ML-r2SCAN+U and HSE06 gives V2NiZn2O8 in #15 a static permittivity of 11.5.

ML-DFT-r2SCAN predicts that non-crystalline ZrZnOx (Zr:Zn = 87:13) (remark: a learned potential made the glass) has a static dielectric constant of 23.5.

ML-DFT-r2SCAN gives a (11-20)-oriented surface of Th3CeS8 in #166 a surface energy of 0.55 J/m².

ML-DFT-r2SCAN gives Ga6Cu6Sc in #71 an energy of formation of -0.26 eV per atom.

ML-r2SCAN+rVV10 predicts that non-crystalline Ga–Se (31 at.% Ga and 69 at.% Se) (remark: a learned potential made the glass) has a formation energy of -0.42 eV/atom.

ML-r2SCAN+rVV10 predicts that Ba2Ti2VZn2S9 in P21 (at 300 K) has an isotopically pure lattice thermal conductivity of 1.36 W/(m K).

ML-DFT-r2SCAN gives HfO2 covered by crystalline Ta3ZrN4 (remark: a learned potential made the glass; this method failed a lab check) an effective work function of 4.47 eV.

ML-HSE06 + SOC gives In0.1875Al0.8125P/In0.9375Al0.0625As0.3125P0.6875 on GaAs(001) (remark: this method failed a lab check) an electron barrier from the first layer into the second of -0.11 eV.

ML-r2SCAN+rVV10 predicts that non-crystalline ZrTiBaHfOx (Zr:Ti:Ba:Hf = 51:30:9:10) (remark: a learned potential made the glass) has a formation energy of -3.56 eV/atom.

ML-r2SCAN with HSE06's shift predicts that non-crystalline Lu–Sb–Te (16 at.% Lu, 13 at.% Sb and 71 at.% Te) (remark: a learned potential made the glass; this method failed a lab check) has an estimated Tauc gap of 0.86 eV.

ML-r2SCAN+rVV10 gives Cd2Se3S in #6 (T/K = 300) an isotopically pure lattice thermal conductivity of 1.61 W/(m K).

ML-DFT-r2SCAN predicts that Ba2HfF8 in Pnma has an estimated band gap of 7.59 eV.

ML-r2SCAN+rVV10 with HSE06 band edges predicts that BeF2(10-10) [P3121] on InGaN2(110) [Pmc21] [wurtzite (10-10)] has a valence offset (film less substrate) of -4.88 eV.

ML-r2SCAN+U gives CaPd2Co3O8 in Imm2 an estimated band gap of 0.03 eV.

ML-r2SCAN+rVV10 gives the (101) surface of Al3InGa2Sb6 in I-42d (from the bulk band edges) an ionization potential of 4.71 eV.

ML-r2SCAN+rVV10 gives non-crystalline Y–Si–H (33 at.% Y, 31 at.% Si and 36 at.% H, ρ = 2.395 g/cm³) (remark: a learned potential made the glass) a Young's modulus of 99 GPa.